Learned estimates of DFT results (not calculations).

With ML-r2SCAN with HSE06 band edges, we obtain for a Se self-interstitial in Cu3TeSe3 (Pnma) (defect formation energy minimized over growth conditions) (remark: further charges may be stable) a ΔEf(q = +1) with the Fermi energy at the VBM of 1.30 eV.
With ML-r2SCAN meta-GGA, we obtain for Ac2Ni4ZnSi3 (P-4m2) a reflectance (λ = 450 nm) of 43.5 %.
With ML-r2SCAN with HSE06 band edges, we obtain for O-site N in carlfriesite (CaTe3O8) (defect formation energy minimized over growth conditions) (remark: further charges may be stable) a ΔEf(q = +2) with the Fermi energy at the VBM of 2.39 eV.
Calculations on Cs3KCd2Cl8 (P-3m1) with ML-r2SCAN+rVV10 yield a cohesive energy per atom with spin-orbit coupling (SOC) of 3.05 eV per atom.
With ML-r2SCAN meta-GGA, we obtain for Na2LaGaO (Cmcm) a T_Debye of 264 K.
With ML-r2SCAN meta-GGA, we obtain for Cu5Si2 (Ibam) a lowest free-carrier plasma energy of 6.52 eV.
Calculations on BaLi2SiSe4 (I222) with ML-r2SCAN, of the electrons alone, at long wavelengths yield a refractive index of 2.18.
Calculations on BaIn5CuAgRh (I4mm) with ML-r2SCAN meta-GGA yield a smallest eigenvalue of the unscreened plasma frequency tensor of 3.97 eV.
Calculations on CaHg3Te4 (P-43m) with ML-r2SCAN+rVV10 yield a Debye temperature ΘD based on the mean phonon frequency ⟨ω⟩ of 173 K.
With ML-r2SCAN+rVV10, we obtain for a cubic Co2MnSi(110)/cubic lead sulfide (110) stack an interfacial dipole shift of 0.91 eV.
Calculations on Ta6RuNi5 (P21) with ML-r2SCAN meta-GGA yield a N(EF) of 0.79 per eV per atom.
With ML-r2SCAN meta-GGA, we obtain for RuSF2 (Cmmm) a magnetic moment of 0.000 μB/atom.